ML-DFT (r2SCAN) gives Ba$_3$SrMn$_4$Sn$_4$Ru$_4$ (I-4m2, #119) a formation energy of -0.3 eV/atom.
ML-r2SCAN+rVV10 predicts that Fm-3m SrS(100) on I41/amd Mo2N(001) (remark: this method failed a lab check) has a work of separation of 1.1 J/m².
ML-DFT (r2SCAN) predicts that Ba$_2$Sr$_3$La$_6$Fe$_5$O$_{24}$ (Pc, #7) has a bulk modulus of 137 GPa.
ML-r2SCAN+rVV10 predicts that aluminum metaborate (P6$_3$/mmc, #194) has a hole mass of 2.3 m_e.
ML-r2SCAN+rVV10 gives the (011) C$_{18}$H$_{10}$N$_2$SSe surface (Pmn2$_1$, #31) (from the bulk band edges) an ionization potential of 5.3 eV.
ML-DFT (r2SCAN) predicts that NdLaPd2 (Cmcm) has a bulk modulus of 74 GPa.
ML-r2SCAN with HSE06's shift predicts that a-P$_{28}$Te$_9$Se$_{63}$ (at.%) (remark: a learned potential made the glass; this method failed a lab check) has an estimated Tauc gap of 1.4 eV.
ML-DFT (r2SCAN) predicts that EuLa (P-3m1, #164) has a bulk modulus of 19 GPa.